These calculated values have been blurred a little, so none is exact.

With the approximate r2SCAN (VASP, relaxed) functional, the shift of the electron barrier for substitutional In on Si site 1 (3 Ti and 3 Si neighbors) in layer 1 of the a-Ti0.50Si0.50/Si interface (sample 11) works out to about -0.08 eV.
In this work, the migration barrier (within the (0 0 1) plane) for Cl migration by the vacancy mechanism in Al2O3 (R-3c, corundum, on O's site, paired with a vacancy of O, charge +1) (remark: At the highest saddle the closed shell isn't the lowest electronic state) at the approximate r²SCAN level is about 5.20 eV.
When Ga for Si in the film (site 10, with 4 Ti and 3 Si as neighbours) at a contact of amorphous Ti0.50Si0.50 on Si, wide sample 10 is treated with approximate HSE06+SOC, the segregation energy from the bulk is -1.32 eV.
In this work, the binding energy (positive if they attract) (Al_Hf(-1) + N_O(+2) → Al_Hf–N_O(+1)) for a nearest-neighbor N_O–Al_Hf pair in ferroelectric orthorhombic hafnium(IV) oxide at the approximate r²SCAN level is 1.9 eV.
The approximate HSE06 binding energy (positive if they attract) (Fermi level at the conduction band's bottom) for a nearest-neighbor V_O–Zr_La pair in hexagonal lanthanum sesquioxide (P-3m1) is -0.01 eV.
The short answer is that the approximate HSE06 metastable transition level below conduction band (+2/+1) for a nearest-neighbor V_In–W_In pair in bixbyite diindium trioxide (Ia-3) is about 1.52 eV.
The approximate r2SCAN (VASP, relaxed) segregation energy from the bulk for S_Ge at the a-Ti0.50(Si,Ge)0.50/Si0.5Ge0.5 contact (plane 3, site 8, 2 Ge + 2 Si neighbours, wide sample 7) is -1.0 eV.
The approximate HSE06+SOC result for the hole barrier from the first layer into the second of the In0.0625Al0.6875Ga0.25As–AlP heterointerface, pseudomorphic on GaAs(001) is 0.59 eV.
Note that the approximate PBE0 binding energy (positive if they attract) (S_O(0) + F_i(-1) → S_O–F_i(-1)) for a nearest-neighbor F_i–S_O pair in baddeleyite-type hafnium(IV) oxide (remark: S_O–F_i can rearrange into a lower defect; F_i can rearrange into a lower defect) is 0.85 eV.
